{"compound": "CuInMo2O8", "space_group": "C2/c", "method": "ML-r2SCAN", "hole–LO-phonon Fröhlich coupling αh": 1.64}
{"compound": "CsErClF3", "space_group": "I-42m", "method": "ML-r2SCAN", "hole–LO-phonon Fröhlich coupling αh": 13.7}
{"compound": "CaNb2Se(P4Se13)(P2Se7)", "space_group": "C2/m", "method": "ML-r2SCAN", "hole–LO-phonon Fröhlich coupling αh": 1.75}
{"compound": "LiCrSnS4", "space_group": "Imma", "method": "ML-r2SCAN+rVV10 and r2SCAN", "hole–LO-phonon Fröhlich coupling αh": 1.27}
{"compound": "Ca2Nb2O7", "space_group": "P-1", "method": "ML-r2SCAN", "hole–LO-phonon Fröhlich coupling αh": 7.7}
{"compound": "barium fluorochloride (BaClF)", "space_group": "P4/nmm", "method": "ML-r2SCAN+rVV10 and r2SCAN", "hole–LO-phonon Fröhlich coupling αh": 8.2}
{"compound": "AgGaSi3O8", "space_group": "P-1", "method": "ML-r2SCAN", "hole–LO-phonon Fröhlich coupling αh": 13.8}
{"compound": "Li3GeSe2S2", "space_group": "Cmm2", "method": "ML-r2SCAN", "hole–LO-phonon Fröhlich coupling αh": 1.75}
{"compound": "LiCuAg6Se4", "space_group": "P4", "method": "ML-r2SCAN", "hole–LO-phonon Fröhlich coupling αh": 1.15}
{"compound": "NaAgPtF6", "space_group": "P-31c", "method": "ML-r2SCAN", "hole–LO-phonon Fröhlich coupling αh": 7.3}
{"compound": "TlHgPS4", "space_group": "P2_1/m", "method": "ML-r2SCAN+rVV10 and r2SCAN", "hole–LO-phonon Fröhlich coupling αh": 3.2}
{"compound": "C19H16ClNO3", "space_group": "P-1", "method": "ML-r2SCAN", "hole–LO-phonon Fröhlich coupling αh": 4.8}
{"compound": "ordered Ba0.5Ca0.5Se0.5S0.5", "space_group": "R3m", "method": "ML-r2SCAN+rVV10 and r2SCAN", "hole–LO-phonon Fröhlich coupling αh": 2.06}
{"compound": "BaAlH5", "space_group": "Pna2_1", "method": "ML-r2SCAN", "hole–LO-phonon Fröhlich coupling αh": 2.33}
{"compound": "BaNd2MgS5", "space_group": "I4/mcm", "method": "ML-r2SCAN", "hole–LO-phonon Fröhlich coupling αh": 2.20}
{"compound": "InCuW2O8", "space_group": "P-1", "method": "ML-r2SCAN", "hole–LO-phonon Fröhlich coupling αh": 4.1}
{"compound": "ordered Rb0.5Li3.5SiO4", "space_group": "C2/m", "method": "ML-r2SCAN", "hole–LO-phonon Fröhlich coupling αh": 8.5}
{"compound": "Ta2O3(SeO4)2", "space_group": "R-3m", "method": "ML-r2SCAN", "hole–LO-phonon Fröhlich coupling αh": 6.9}
{"compound": "PdSi3As4", "space_group": "I-42m", "method": "ML-r2SCAN", "hole–LO-phonon Fröhlich coupling αh": 0.079}
{"compound": "ordered AgInTe0.5S1.5", "space_group": "C2", "method": "ML-r2SCAN", "hole–LO-phonon Fröhlich coupling αh": 0.65}
{"compound": "Y2As4O13", "space_group": "C222_1", "method": "ML-r2SCAN", "hole–LO-phonon Fröhlich coupling αh": 8.8}
{"compound": "Tl2SiSb2S6", "space_group": "C2", "method": "ML-r2SCAN+rVV10 and r2SCAN", "hole–LO-phonon Fröhlich coupling αh": 2.55}
{"compound": "HfTl5InO5", "space_group": "P-1", "method": "ML-r2SCAN+rVV10 and r2SCAN", "hole–LO-phonon Fröhlich coupling αh": 1.65}
{"compound": "Hf6In2W3O24", "space_group": "P31c", "method": "ML-r2SCAN", "hole–LO-phonon Fröhlich coupling αh": 5.5}